# Values estimated by a neural network for materials that may not exist (not first-principles results)

According to ML-r2SCAN+rVV10, amorphous 88.3HfO2-11.7B2O3 (mol%) (remark: a learned potential made the glass) has a formation energy of -3.52 eV per atom.